Machine-learning estimates for materials that may not exist (not first-principles results)

ML-r2SCAN with HSE06 band edges predicts that the 3C-SiC(110)–Ni2Si interface (remark: this method failed a lab check) has an n-type Schottky barrier height of 0.60 eV.
ML-r2SCAN with HSE06 band edges gives the AlGaN2(0001)–AuPb3 interface (remark: this method failed a lab check) an n-type Schottky barrier height of 1.46 eV.
ML-r2SCAN with HSE06 band edges predicts that the diamond(100)–Zr3Au interface (remark: this method failed a lab check) has an n-type Schottky barrier height of 3.99 eV.
ML-r2SCAN with HSE06 band edges predicts that the Ge(111)–MgAu interface (remark: this method failed a lab check) has an n-type Schottky barrier height of 0.64 eV.
ML-r2SCAN with HSE06 band edges gives the O-terminated diamond(100)–ScIn3 interface (remark: this method failed a lab check) an n-type Schottky barrier height of 3.54 eV.
ML-r2SCAN with HSE06 band edges gives TiPt3 on InAs(110) (remark: this method failed a lab check) an n-type Schottky barrier height of -0.42 eV.
ML-r2SCAN with HSE06 band edges predicts that V on H-terminated diamond(110) (remark: this method failed a lab check) has an n-type Schottky barrier height of 4.90 eV.
ML-r2SCAN with HSE06 band edges gives the AlGaAs2(110)–VPd2 interface (remark: this method failed a lab check) an n-type Schottky barrier height of 0.92 eV.
ML-r2SCAN with HSE06 band edges predicts that the CdZnTe2(110)–RuGa interface (remark: this method failed a lab check) has an n-type Schottky barrier height of 0.65 eV.
ML-r2SCAN with HSE06 band edges gives ErSi on H-terminated diamond(001) (remark: this method failed a lab check; 4f levels left out) an n-type Schottky barrier height of 3.90 eV.
ML-r2SCAN with HSE06 band edges predicts that the InAlAs2(110)–HfGe interface (remark: this method failed a lab check) has an n-type Schottky barrier height of 0.42 eV.
ML-r2SCAN with HSE06 band edges gives the BP(001)–LaZn4 interface (remark: this method failed a lab check) an n-type Schottky barrier height of 0.94 eV.
ML-r2SCAN with HSE06 band edges gives the 3C-SiC(110)–SnP3 interface (remark: this method failed a lab check) an n-type Schottky barrier height of 0.16 eV.
ML-r2SCAN with HSE06 band edges predicts that the Ge(111)–MgGa2 interface (remark: this method failed a lab check) has an n-type Schottky barrier height of 0.56 eV.
ML-r2SCAN with HSE06 band edges predicts that the Ga2AsSb(001)–Pd3P interface (remark: this method failed a lab check) has an n-type Schottky barrier height of 0.19 eV.
ML-r2SCAN with HSE06 band edges gives the Ge(111)–Hf3Rh5 interface (remark: this method failed a lab check) an n-type Schottky barrier height of 0.59 eV.
ML-r2SCAN with HSE06 band edges gives LaRh2 on Ge(111) (remark: this method failed a lab check) an n-type Schottky barrier height of 0.52 eV.
ML-r2SCAN with HSE06 band edges predicts that the CdS(10-10)–YIn3 interface (remark: this method failed a lab check) has an n-type Schottky barrier height of -0.14 eV.
ML-r2SCAN with HSE06 band edges predicts that the O-terminated diamond(100)–LaSi interface (remark: this method failed a lab check) has an n-type Schottky barrier height of 3.48 eV.
ML-r2SCAN with HSE06 band edges predicts that the Ga2AsSb(110)–Ti2AlC interface (remark: this method failed a lab check) has an n-type Schottky barrier height of -0.02 eV.
ML-r2SCAN with HSE06 band edges gives the GaAs(110)–IrTe2 interface (remark: this method failed a lab check) an n-type Schottky barrier height of 0.80 eV.
ML-r2SCAN with HSE06 band edges gives the diamond(111)–MoPt2Si3 interface (remark: this method failed a lab check) an n-type Schottky barrier height of 4.42 eV.
ML-r2SCAN with HSE06 band edges gives the 6H-SiC(0001)–Ti3Ir interface (remark: this method failed a lab check) an n-type Schottky barrier height of 0.61 eV.
ML-r2SCAN with HSE06 band edges predicts that the 4H-SiC(000-1)–Sc3In interface (remark: this method failed a lab check) has an n-type Schottky barrier height of 0.95 eV.